Every entry in this file is a machine-learned estimate of what the listed functional would return, not a calculated or measured result. Some random noise has been added.

For a system consisting of substitutional Be at the boundary between Ge(001) and a film of PdGe (MnP type) (remark: an idealized interface), the surrogate r²SCAN segregation energy is about -1.1 eV.
If you need the binding energy (positive if they attract) (between neutral defects) for the Ta–Re complex (Ta_i–Re_Si) in diamond cubic Si, surrogate HSE06 gives 2.2 eV.
For an interstitial Ta atom at the plane of contact between WGe2 and Si(001) (remark: an idealized interface), the segregation energy (best interface site versus semiconductor bulk, negative values favour pile-up) at the surrogate r²SCAN level of theory is -2.11 eV.
The short answer is that the surrogate r²SCAN interfacial work of separation for an interface holding Si at a coverage of 1.17 ML between In(101) and HfO2(101) (tetragonal zirconia type) (remark: not checked against measurements) is 0.63 J m⁻².
System: As on Si's site next to interstitial Zr in α-quartz SiO2 (P3221); functional: surrogate HSE06; complex binding energy (neutral defects, positive = bound): about 4.86 eV.
Evaluating the segregation energy (minimum dopant energy over interface sites minus its energy within the semiconductor) for the YC2/Ge(111) interface with substitutional N (remark: an idealized interface) with surrogate r²SCAN gives -4.5 eV.
Turning to Ni(001) on O-ended delafossite-type PtCoO2(0001) with 6.3 atoms/nm² of Cl trapped beneath the film (remark: not checked against measurements), the surrogate r²SCAN relaxed interfacial work of separation amounts to 0.2 J m⁻².
Density functional theory with surrogate r²SCAN puts the dopant segregation energy for Re (hcp) on Si(110) with Bi on the Si sublattice at the interface (remark: an idealized interface) at -1.0 eV.
This section concerns H at an interstitial site at an interface site in the Ru2Si/SiGe(001) stack (remark: an idealized interface), whose dopant segregation energy (best interface site relative to the semiconductor interior, negative if the interface is preferred) in surrogate r²SCAN is -1.3 eV.
According to surrogate r2SCAN+rVV10, the relaxed film-substrate work of separation for a film of Y(0001) on Mo-ended CuAl2-type Mo2B(001) with an amount of B equivalent to 1.50 ML at the interface (remark: this method has passed no lab check, and failed one on pairs that react) equals 4.9 J m⁻².
